A fitted model's guesses for possibly hypothetical materials.

When the VNi2/ZnO(10-10) interface is calculated with ML-r2SCAN, the γ_int is 1.35 J/m2. When VB2 on InGaAs2(110) is calculated with ML-r2SCAN, the γ_int is 1.69 J/m2. When the PdSi/GaN(0001) interface is calculated with ML-r2SCAN, the γ_int is 1.09 J/m2. We ran ML-r2SCAN on Cr3Ge on Ge(001) and found that its γ_int is 1.79 J/m2. We ran ML-r2SCAN on the YPb2/N-terminated diamond(111) interface and found that its γ_int is 3.52 J/m2. When PdSn on InAlAs2(001) is calculated with ML-r2SCAN, the γ_int is 0.84 J/m2. When the Hf5Ga3/AlAs(001) interface is calculated with ML-r2SCAN, the γ_int is 0.35 J/m2. We ran ML-r2SCAN on the Cr3Ge/ZnS(001) interface and found that its γ_int is 1.66 J/m2. We ran ML-r2SCAN on the VNi3/Si(110) interface and found that its γ_int is -0.15 J/m2. We ran ML-r2SCAN on the Hf2Ga3/O-terminated diamond(111) interface and found that its γ_int is -5.56 J/m2. When the MgLa/diamond(110) interface is calculated with ML-r2SCAN, the γ_int is 3.14 J/m2. We ran ML-r2SCAN on Nb3Te on β-Ga2O3(100) and found that its γ_int is -0.72 J/m2. We ran ML-r2SCAN on the ScAs/N-terminated diamond(110) interface and found that its γ_int is 4.67 J/m2. When the Ni2In/β-Ga2O3(001) interface is calculated with ML-r2SCAN, the γ_int is 1.01 J/m2. When Ti2AlN on AlAs(001) is calculated with ML-r2SCAN, the γ_int is 0.12 J/m2. When HfSn on ZnO(0001) is calculated with ML-r2SCAN, the γ_int is -3.23 J/m2.